Compound & Functional & Remark & Dielectric constant κ (static) \\
\hline
amorphous Sb40Si22S24Te14 & ML-r2SCAN & a learned potential made the glass & 19 \\
glassy (WO$_{3}$)$_{0.518}$(TiO$_{2}$)$_{0.259}$(HfO$_{2}$)$_{0.187}$(Al$_{2}$O$_{3}$)$_{0.036}$ & ML-r2SCAN & a learned potential made the glass & 13 \\
glassy (HfO$_{2}$)$_{0.889}$(Al$_{2}$O$_{3}$)$_{0.067}$(B$_{2}$O$_{3}$)$_{0.044}$ & ML-r2SCAN & a learned potential made the glass & 17 \\
glassy Ge$_{18}$Si$_{26}$Te$_{56}$ (at.%) & ML-r2SCAN & a learned potential made the glass & 15 \\
glassy (SiO$_{2}$)$_{0.81}$(La$_{2}$O$_{3}$)$_{0.137}$(Al$_{2}$O$_{3}$)$_{0.054}$ & ML-r2SCAN & a learned potential made the glass & 8 \\
glassy Ge$_{18}$Sb$_{13}$Te$_{19}$Se$_{50}$ (at.%) & ML-r2SCAN & a learned potential made the glass & 15 \\
amorphous Si73La16Al11 oxide & ML-r2SCAN & a learned potential made the glass & 6.8 \\
glassy (La$_{2}$O$_{3}$)$_{0.515}$(HfO$_{2}$)$_{0.485}$ & ML-r2SCAN & a learned potential made the glass & 24 \\
glassy (In$_{2}$O$_{3}$)$_{0.561}$(SiO$_{2}$)$_{0.374}$(Ga$_{2}$O$_{3}$)$_{0.065}$ & ML-r2SCAN & a learned potential made the glass & 13 \\
glassy (WO$_{3}$)$_{0.635}$(In$_{2}$O$_{3}$)$_{0.198}$(GeO$_{2}$)$_{0.168}$ & ML-r2SCAN & a learned potential made the glass & 11 \\
glassy (La$_{2}$O$_{3}$)$_{0.79}$(Al$_{2}$O$_{3}$)$_{0.21}$ & ML-r2SCAN & a learned potential made the glass & 23 \\
glassy Si$_{0.73}$Al$_{0.19}$Ba$_{0.08}$O$_{0.99}$N$_{0.557}$ & ML-r2SCAN & a learned potential made the glass & 7.3 \\